Values estimated by a neural network for materials that may not exist:

We ran ML-r2SCAN meta-GGA on the (001) surface of Ni12P5 (I4/m) and found that its azimuthally averaged tensile surface stress is 2.26 N/m.
We ran ML-r2SCAN meta-GGA on a (101)-oriented surface of thulium chromium nitride (Tm2CrN4) (#62) and found that its azimuthally averaged tensile surface stress is -0.15 N/m.
When a (001)-oriented surface of zirconium zinc copper fluoride (Zr3Zn2CuF18) (#8) is calculated with ML-r²SCAN+U, the azimuthally averaged tensile surface stress is 0.23 N/m.
We ran ML-r2SCAN meta-GGA on a (110)-oriented surface of magnesium vanadium aluminum boride (Mg2VAl5B2) (#127) and found that its azimuthally averaged tensile surface stress is 1.55 N/m.
When the (10-10) surface of V4SiC2S (P-6m2) is calculated with ML-r2SCAN meta-GGA, the azimuthally averaged tensile surface stress is 2.33 N/m.
When TiSiO4(110) surface (#88) is calculated with ML-r2SCAN meta-GGA, the azimuthally averaged tensile surface stress is 0.60 N/m.
When the (10-11) surface of K2Ti(NH2)6 (R-3) is calculated with ML-r2SCAN meta-GGA, the azimuthally averaged tensile surface stress is 0.06 N/m.
We ran ML-r2SCAN meta-GGA on the (103) surface of Sc3Cr2N6 (I4/mmm) and found that its azimuthally averaged tensile surface stress is 1.78 N/m.
When BIr8(101) surface (#139) is calculated with ML-r2SCAN meta-GGA, the azimuthally averaged tensile surface stress is 3.18 N/m.
When the (001) surface of Ba3Sn2O7 (I4/mmm) is calculated with ML-r2SCAN meta-GGA, the azimuthally averaged tensile surface stress is 1.29 N/m.
We ran ML-r2SCAN meta-GGA on a (131)-oriented surface of scandium titanium nitride (ScTiN) (#12) and found that its azimuthally averaged tensile surface stress is 1.70 N/m.
We ran ML-r2SCAN meta-GGA on the (10-1) surface of Ba2MgTeO6 (C2/m) and found that its azimuthally averaged tensile surface stress is 0.24 N/m.